ordered Cs0.5Rb0.5GeCl3 (#113)
functional: ML-r2SCAN meta-GGA
formation energy per atom: -1.5 eV per atom

BaRaPb2O6 (#225)
functional: ML-r2SCAN meta-GGA
bulk modulus: 120 GPa

cubic LuS(100)/cubic Li2Te(111) interface
functional: ML-r2SCAN+rVV10
remark: this method failed a lab check
work of separation per unit area: 0.5 J m-2

Ba0.5Pb0.5HfO3/CaSnO3 on SrZrO3(001)
functional: an ML model of a dielectric-dependent hybrid + spin-orbit coupling
remark: this method failed a lab check
ΔEv (first layer relative to the second layer): 1.0 eV

Mg6RhCu5 (#65), (010) facet
functional: ML-RPBE
OH adsorption energy (RPBE): -1.1 eV

Y2RuPdGa4 (#107), (105) facet
functional: ML-RPBE
RPBE-calculated hydrogen adsorption energy ΔE_H*: -0.5 eV

amorphous Ti65Zn35 oxide
functional: ML-r2SCAN meta-GGA
remark: a learned potential made the glass
static dielectric constant: 26

Ge0.67Ga0.33O1.427N0.272 glass
functional: ML-r2SCAN meta-GGA
remark: a learned potential made the glass
predicted electronic gap counting tail states: 2.8 eV

hexagonal Ti2AlN(0001)/rhombohedral LiPb(01-12) interface
functional: ML-r2SCAN+rVV10
remark: this method failed a lab check
work of separation per unit area: 2.6 J m-2

Li2Y2PaS6 (#12)
functional: ML-HSE06 hybrid DFT
predicted band gap Eg: 1.8 eV

Ag2S (#63), Li_i defect
functional: an ML model of the study of a defect (r2SCAN, against HSE06's band edges)
remark: further charges may be stable
formation energy of the defect with the Fermi level at mid-gap, under growth conditions that favour it: 0.7 eV

BaSr2Bi2 (R-3m)
functional: ML-r2SCAN+rVV10
remark: without LO-TO splitting
top zone-centre optical mode: 125 1/cm

Sr3CaO4 (Cmmm), F on O's site
functional: ML-HSE06 hybrid DFT
remark: further charges may be stable
(+1/0) donor level above the valence band: 4.9 eV

ordered Hg0.5Zn0.5S (#31), H_i defect
functional: ML-DD-RSH-CAM
remark: further charges may be stable
(+1/0) donor level above the valence band: 1.9 eV

HfVB (#189), (20-21) facet
functional: ML-r2SCAN meta-GGA
specific surface energy: 2.7 J m-2

SrPdV2O8 (#164), temperature: 300 K
functional: ML-r2SCAN meta-GGA
κL (isotopically pure): 2.1 W m⁻¹ K⁻¹